Machine-learning estimates, not calculations

compound, theory, remark, work of separation W_sep [J/m²]
film of P6̄m2 NbN(101̄1) on Cmce BaSiN₂(010), ML-predicted r²SCAN+rVV10, this method failed a lab check: work of separation, 0.53
P63/mmc PtSb(10-10) on I41/amd ScVO4(101), ML-predicted r²SCAN+rVV10, this method failed a lab check: work of separation, 0.47
Fd-3m SrPd2(111) on P3221 SiO2(10-10), ML-predicted r²SCAN+rVV10, this method failed a lab check: work of separation, 2.61
Fm-3m ThN(100) on Fm-3m NbN(100), ML-predicted r²SCAN+rVV10, -, 2.02
film of Pm3̄m YZn(110) on Ia3̄ AgSbF₆(110), ML-predicted r²SCAN+rVV10, this method failed a lab check: work of separation, 4.62
film of P2₁3 PtAl(110) on Pnma MoGe₂(001), ML-predicted r²SCAN+rVV10, -, 2.83
Zr(0001) on Pd-ended PdCoO2(0001) (delafossite structure), ML-predicted r²SCAN+rVV10, "this method has passed no lab check, and failed one on pairs that react", 5.9
film of Pnma NiGe(011) on Pm3̄m YZn(110), ML-predicted r²SCAN+rVV10, -, 2.82
film of I4̄2d AgGaTe₂(110) on R3̄m RbSmS₂(101̄4), ML-predicted r²SCAN+rVV10, -, 0.45
film of I4/mcm Mo₂B(211) on P4/mmm Sr₂Nb₅O₉(001), ML-predicted r²SCAN+rVV10, -, 2.05
P4/mmm CoPt(100) on I4/mmm TiAl3(001), ML-predicted r²SCAN+rVV10, -, 4.65
film of Cmcm BaPd(010) on P6₃/mmc Mo₂GaC(101̄0), ML-predicted r²SCAN+rVV10, -, 1.18
film of Pm3̄m YZn(110) on R3̄c Al₂O₃(011̄2), ML-predicted r²SCAN+rVV10, this method failed a lab check: work of separation, 1.52
interface between Y(0001) and B-terminated W₂B(001), ML-predicted r²SCAN+rVV10, "this method has passed no lab check, and failed one on pairs that react", 3.51
film of Cmcm TaB(010) on Fd3̄m Fe₃O₄(110), ML-predicted r²SCAN+rVV10, -, 3.84
film of Pm3̄m HoHg(100) on Cmcm AgCuS(010), ML-predicted r²SCAN+rVV10, this method failed a lab check: work of separation, 2.96
interface between Cu₃Au(111) and CoSi(001), ML-predicted r²SCAN+rVV10, "this method has passed no lab check, and failed one on pairs that react", 2.9
film of Pm3̄n Nb₃Au(100) on Fm3̄m CaO(100), ML-predicted r²SCAN+rVV10, this method failed a lab check: work of separation, 1.46
film of Cmcm CaAg(001) on Fm3̄m Yb(111), ML-predicted r²SCAN+rVV10, -, 1.47
Sr(001) on ZrO2(001) (tetragonal zirconia structure), ML-predicted r²SCAN+rVV10, this method failed a lab check: a work of adhesion's change between two substrates, 1.17
film of Fm3̄m Co₂FeAl(100) on Fm3̄m Pd(100), ML-predicted r²SCAN+rVV10, -, 5.28
film of I4/mcm TiSb₂(101) on Fm3̄m Fe₃Si(111), ML-predicted r²SCAN+rVV10, -, 3.14
P42/nmc ZrO2(101) on P-6m2 GaSe(0001), ML-predicted r²SCAN+rVV10, -, 0.48
Im-3m Ta(110) on Pnma SrHfO3(010), ML-predicted r²SCAN+rVV10, this method failed a lab check: work of separation, 1.84